crystal & symmetry & system & theory & remark & result \\
\hline
SnPTe$_3$ & R$\bar{3}$, no. 148 & (10$\bar{1}$4) surface & ML-r2SCAN & - & surface energy 0.13 J/m2 \\
ZrAuAl & Pnma & neutral Al vacancy, Al-rich & ML-r2SCAN & - & defect formation energy 2.41 eV \\
SrPbZrSiO6 & P4mm & - & ML-PBE0 & without LO-TO splitting & top optical phonon 918 cm-1 \\
orthorhombic SrZrO$_3$ (010) with a PbTe (100) overlayer, coincidence cell 2 & - & - & ML-r2SCAN+rVV10 with HSE06 band edges & - & valence offset (film less substrate) 2.80 eV \\
MgHg$_2$O$_2$ & R$\bar{3}$m, no. 166 & - & ML-r2SCAN & - & shear modulus 30.7 GPa \\
Be$_9$Zn$_4$H$_2$Se$_6$S$_6$ & P$\bar{1}$, no. 2 & (001) surface & ML-r2SCAN+rVV10 & - & ionization energy 6.19 eV \\
amorphous Sb83Al10Ta7 oxide & - & - & an ML model of a learned potential & - & density 4.51 g/cm³ \\
La$_2$SnO$_4$ & P2$_1$2$_1$2$_1$, no. 19 & - & ML-r2SCAN+rVV10 & - & hole mass 1.95 m_e \\